- Ir (001) in contact with Ti-terminated Ti₂GaC (0001) (211 MAX type): ML-r2SCAN+rVV10 (remark: this method failed a lab check) separation work 6.59 J/m2
- Mg (0001) in contact with LaScO₃ (001) (orthorhombic perovskite type): ML-r2SCAN+rVV10 (remark: this method failed a lab check) separation work 1.01 J/m2
- Re (0001) in contact with O-terminated PdCoO₂ (0001) (delafossite type): ML-r2SCAN+rVV10 (remark: this method failed a lab check) separation work 3.85 J/m2
- Ta (110) in contact with Ta-terminated TaN (101̄1) (tungsten carbide structure): ML-r2SCAN+rVV10 (remark: this method failed a lab check) separation work 4.53 J/m2
- Nb (110) in contact with W₂C (111) (ζ-Fe2N type): ML-r2SCAN+rVV10 (remark: this method failed a lab check) separation work 4.40 J/m2
- CuZn (110) in contact with VB (101) (CrB type): ML-r2SCAN+rVV10 (remark: this method failed a lab check) separation work 3.31 J/m2
- Ta (110) in contact with CoSi₂ (111) (fluorite type): ML-r2SCAN+rVV10 (remark: this method failed a lab check) separation work 4.54 J/m2
- Cu(111) on ThO2(111) (fluorite structure): ML-r2SCAN+rVV10 (remark: this method failed a lab check) separation work 0.94 J/m2
- Zn (0001) in contact with SrF₂ (111) (fluorite type): ML-r2SCAN+rVV10 (remark: this method failed a lab check) separation work 0.36 J/m2
- NiAl (110) in contact with YF₃ (111) (β-YF3 type): ML-r2SCAN+rVV10 (remark: this method failed a lab check) separation work 0.62 J/m2
- Ag (001) in contact with SiC (112̄0) (4H structure): ML-r2SCAN+rVV10 (remark: this method failed a lab check) separation work 1.85 J/m2
- Rh (111) in contact with Ga₂O₃ (0001) (corundum structure): ML-r2SCAN+rVV10 (remark: this method failed a lab check) separation work 1.46 J/m2
- Pd (111) in contact with TiB (101) (FeB type): ML-r2SCAN+rVV10 (remark: this method failed a lab check) separation work 4.46 J/m2
- Mg (0001) in contact with Ga-terminated Ti₂GaC (0001) (211 MAX type): ML-r2SCAN+rVV10 (remark: this method failed a lab check) separation work 1.87 J/m2
- In (101) in contact with PtSi (111) (MnP type): ML-r2SCAN+rVV10 (remark: this method failed a lab check) separation work 1.73 J/m2
- Cd(0001) on Nb2C(01−11) (anti-CdI2 structure): ML-r2SCAN+rVV10 (remark: this method failed a lab check) separation work 2.10 J/m2
- Ni (001) in contact with Si-terminated Mo₅Si₃ (110) (W5Si3 type): ML-r2SCAN+rVV10 (remark: this method failed a lab check) separation work 4.25 J/m2
- Pd (111) in contact with NiSi (011) (MnP type): ML-r2SCAN+rVV10 (remark: this method failed a lab check) separation work 4.02 J/m2
- W (110) in contact with SnO (001) (litharge type): ML-r2SCAN+rVV10 (remark: this method failed a lab check) separation work 1.85 J/m2
- Sb (0001) in contact with NbB (010) (CrB type): ML-r2SCAN+rVV10 (remark: this method failed a lab check) separation work 2.42 J/m2
- Co(0001) on Ta3N5(110) (pseudobrookite structure): ML-r2SCAN+rVV10 (remark: this method failed a lab check) separation work 2.06 J/m2
- Ti (0001) in contact with Ti-terminated Ti₂AlC (0001) (211 MAX type): ML-r2SCAN+rVV10 (remark: this method failed a lab check) separation work 4.43 J/m2
- Pd (001) in contact with OsB₂ (110) (ruthenium diboride type): ML-r2SCAN+rVV10 (remark: this method failed a lab check) separation work 4.15 J/m2
- Os(0001) on C-ended MoC(0001) (tungsten carbide structure): ML-r2SCAN+rVV10 (remark: this method failed a lab check) separation work 6.43 J/m2
- Cd (0001) in contact with SrMoO₃ (110) (cubic perovskite type): ML-r2SCAN+rVV10 (remark: this method failed a lab check) separation work 0.85 J/m2
- RuAl (110) in contact with Ni₂B (101) (CuAl2 type): ML-r2SCAN+rVV10 (remark: this method failed a lab check) separation work 4.39 J/m2
- K (110) in contact with Re-terminated ReB₂ (0001) (rhenium diboride type): ML-r2SCAN+rVV10 (remark: this method failed a lab check) separation work 1.07 J/m2
- Al (001) in contact with ZnO (112̄0) (wurtzite type): ML-r2SCAN+rVV10 (remark: this method failed a lab check) separation work 1.70 J/m2
- Cd (0001) in contact with ZrO₂ (001) (baddeleyite structure): ML-r2SCAN+rVV10 (remark: this method failed a lab check) separation work 0.56 J/m2
- Sn (100) in contact with In₂O₃ (112̄0) (corundum structure): ML-r2SCAN+rVV10 (remark: this method failed a lab check) separation work 0.96 J/m2
- CuPd (110) in contact with Ga-terminated Ti₂GaC (0001) (211 MAX type): ML-r2SCAN+rVV10 (remark: this method failed a lab check) separation work 3.59 J/m2
- Pt (001) in contact with Ta₂C (0001) (anti-CdI2 type): ML-r2SCAN+rVV10 (remark: this method failed a lab check) separation work 6.35 J/m2